A fitted model's guesses for known or invented materials

## MgAlReN4 [I41md, No. 109]
ML-r2SCAN results
average volume per atom: 12 Å³/atom

## Li3Pd [C2/m, No. 12]
ML-r2SCAN results
Debye-averaged speed of sound: 2.3 km/s

## Gd3Ga10Ag4Te20Ru2 [Cmcm, No. 63]
ML-r2SCAN results
elastic stiffness constant C12: 29 GPa

## MgZn2GaN3 [P63mc, No. 186]
ML-r2SCAN results
universal anisotropy index A^U: 0.19

## Y6Pd5Ta [Immm, No. 71]
ML-r2SCAN results
optical reflectivity R at 450 nm: 37 %

## Hf3Al2V3Zn2 [P2/m, No. 10]
ML-r2SCAN results
J_s: 0.00 T

## Sc5AlCu2GeAu2 [Pmn21, No. 31]
ML-r2SCAN results
θ_Debye: 311 K

## Tm4Ir7In6 [P2/m]
ML-r2SCAN results
optical reflectivity R at 450 nm: 48 %

## KNb2V3Ga4O14 [P21, No. 4]
ML-r²SCAN+U results
estimated logarithmic volume derivative of the minimum direct bandgap: 0.6 eV

## YRu2As [P4/mmm, No. 123]
ML-r2SCAN results
E: 178 GPa

## AgBiF4 [I41md, No. 109]
ML-r²SCAN shifted to the HSE06 gap results
refractive index n in the crystallographic c direction at λ = 589 nm: 1.7

## CoGa2Al6 [P-62m, No. 189]
ML-r2SCAN results
optical absorption per unit volume of a small spherical particle in water between 700 and 1350 nm: 2.9 μm²/μm³

## LaBaMg4 [F-43m]
ML-r2SCAN results
interband ε_2 at 0.5 eV: 94

## PdTi2O6 [Cmmm, No. 65]
ML-r2SCAN results
average volume per atom: 10 Å³/atom

## K2TaTe3 [P-1]
ML-r²SCAN+rVV10 results
density ρ: 4.7 g/cc

## La3Y6Zn21Ga2Co3Pd3 [I-4m2, No. 119]
ML-r2SCAN results
interband ε_2 at 2 eV: 21

## Hf7Bi2SbSi2 [I4/mmm, No. 139]
ML-r2SCAN results
optical reflectivity R at 650 nm: 50 %

## Cs2CdGeTe4 [I-42m, No. 121]
ML-r²SCAN+SOC results
VB spin splitting: 0.0 meV

## Na2H4Pd3Ru3 [Amm2, No. 38]
ML-r2SCAN results
interband ε_2 at 0.5 eV: 53

## NaBa2IO6(100) [P21/c, No. 14], from the bulk band edges
ML-r2SCAN results
electron affinity (EA): 1.1 eV

## Ho2HfS5 [P41212]
ML-r2SCAN results
remark: 4f levels left out
estimated E_g (direct): 1.7 eV

## Tl2B2S7 [C2/c]
ML-r2SCAN results
dE_g/dP: -34 meV/GPa

## LaPt4Sn6 [I-42m]
ML-r2SCAN results
energy of cohesion: 4.8 eV/atom

## Sr2Ir [Fm-3m, No. 225]
ML-r2SCAN results
optical absorption per unit volume of a small spherical particle in water between 700 and 1350 nm: 6.5 μm²/μm³

## In3Sb2Te3PS9 [P1, No. 1]
ML-r²SCAN+SOC results
r2SCAN+SOC band gap: 1.4 eV

## Sr2RhIr3O12 [R3, No. 146]
ML-r2SCAN results
N(E_F) with SOC: 0.36 per eV per atom

## KCu4ZnNb3O13 [P21/m, No. 11]
ML-r2SCAN results
energy of cohesion: 5.3 eV/atom

## ZrMg2Cu4 [I4/mmm, No. 139]
ML-r2SCAN results
density of states at the Fermi level: 0.48 per eV per atom

## Mg2BeSi4HgP8 [P21/m]
ML-r²SCAN+rVV10 results
universal anisotropy index A^U: 0.5

## Al5Ni2As [I4/mcm, No. 140]
ML-r2SCAN results
current spin polarization: 13 %

## Al3Pt [Pm-3n, No. 223]
ML-r2SCAN results
average volume per atom: 17 Å³/atom

## CsZn(HTeO3)2Br [P2/c], at 300 K
ML-r2SCAN results
volumetric heat capacity at constant volume: 1.7 MJ/(m³ K)